Machine-learning estimates, not calculations

P4/mbm Hf3Si2(100) on P-31m Ta2N(11-2-1) | estimated r2SCAN+rVV10 | work of separation 3.8 J/m²
P213 RuGe(100) on P63mc AlN(10-10) | estimated r2SCAN+rVV10 | work of separation 2.25 J/m²
rhombohedral NiS (02$\bar{2}$1) on tetragonal TaRu (101) | estimated r2SCAN+rVV10 | work of separation 3.28 J/m²
orthorhombic PdSi (101) on tetragonal AgAuF$_{4}$ (112) | estimated r2SCAN+rVV10 (remark: this method failed a lab check: work of separation) | work of separation 1.37 J/m²